Estimated by a model fitted to DFT

tetragonal SrZnF4(101) on trigonal CaMg2N2(10-11) was studied in ML-r2SCAN+rVV10, where its work of separation equals 1.6 J/m².
Within ML-r2SCAN+rVV10, tetragonal Mo2B(211) on cubic NaCl(100) (remark: this method failed a lab check: work of separation) is found to have a work of separation of 0.6 J/m².
Within ML-r2SCAN+rVV10, cubic PtSn2(111) on hexagonal MoS2(0001) (remark: this method failed a lab check: work of separation) is found to have a work of separation of 0.4 J/m².
Within ML-r2SCAN+rVV10, Fd-3m LiGa(111) on Pm-3n V3Ge(111) is found to have a work of separation of 2.3 J/m².
Pm-3m NbIr3(100) on R-3 CaSnO3(0001) was studied in ML-r2SCAN+rVV10 (remark: this method failed a lab check: work of separation), where its work of separation equals 1.2 J/m².
cubic HoRh(111) on rhombohedral Sr2NI(0001) was studied in ML-r2SCAN+rVV10 (remark: this method failed a lab check: work of separation), where its work of separation equals 0.8 J/m².
I4mm BaSrTi2O6(100) [perovskite (110)] on Pm-3m RbCaF3(110) was studied in ML-r2SCAN+rVV10, where its work of separation equals 1.2 J/m².
Within ML-r2SCAN+rVV10, rhombohedral MoB2(10-14) on hexagonal AlB2(0001) is found to have a work of separation of 3.1 J/m².
Pnnm CrB4(001) on P42/m La2Pd2O5(110) was studied in ML-r2SCAN+rVV10 (remark: this method failed a lab check: work of separation), where its work of separation equals 2.1 J/m².
cubic KF(100) on trigonal AgScSe2(10-14) was studied in ML-r2SCAN+rVV10, where its work of separation equals 0.5 J/m².
Within ML-r2SCAN+rVV10, Al(111) in contact with Al-terminated Ti2AlC(0001) (211 MAX structure) (remark: this method has passed no lab check, and failed one on pairs that react) is found to have a work of separation of 2.1 J/m².
Within ML-r2SCAN+rVV10, hexagonal WC(10-10) on orthorhombic CaCl2(100) (remark: this method failed a lab check: work of separation) is found to have a work of separation of 0.2 J/m².
Within ML-r2SCAN+rVV10, hexagonal AlTi4N3(0001) on hexagonal Si3N4(10-10) (remark: this method failed a lab check: work of separation) is found to have a work of separation of 4.1 J/m².
P-6m2 MoP(10-10) on Pm-3m HfRu(100) was studied in ML-r2SCAN+rVV10, where its work of separation equals 5.1 J/m².
cubic Ge(100) on trigonal SrZn2P2(10-11) was studied in ML-r2SCAN+rVV10, where its work of separation equals 0.9 J/m².
Pm-3m NdHg(100) on I4/mmm Ca4Sb2O(001) was studied in ML-r2SCAN+rVV10 (remark: this method failed a lab check: work of separation), where its work of separation equals 1.1 J/m².
rhombohedral RhF3(0001) on monoclinic Nb2O5(100) was studied in ML-r2SCAN+rVV10, where its work of separation equals 1.2 J/m².
tetragonal MnIr(110) on cubic AlSb(110) was studied in ML-r2SCAN+rVV10 (remark: this method failed a lab check: work of separation), where its work of separation equals 2.6 J/m².
Within ML-r2SCAN+rVV10, monoclinic MoO2(100) on orthorhombic Ag2SO4(001) (remark: this method failed a lab check: work of separation) is found to have a work of separation of 1.8 J/m².
P-421m AgYTe2(100) on I41/a CaWO4(112) was studied in ML-r2SCAN+rVV10, where its work of separation equals 0.8 J/m².
Within ML-r2SCAN+rVV10, hexagonal TiB2(10-12) on orthorhombic Zn2SnO4(010) [spinel (110)] (remark: this method failed a lab check: work of separation) is found to have a work of separation of 3.9 J/m².
Within ML-r2SCAN+rVV10, cubic Cu(111) on cubic RbF(100) (remark: this method failed a lab check: work of separation) is found to have a work of separation of 0.3 J/m².
hexagonal Ti2GaN(0001) on orthorhombic BaPdS2(010) was studied in ML-r2SCAN+rVV10 (remark: this method failed a lab check: work of separation), where its work of separation equals 3.2 J/m².
Within ML-r2SCAN+rVV10, Pm-3m BaSnO3(110) on I-43d Sc4C3(110) is found to have a work of separation of 2.9 J/m².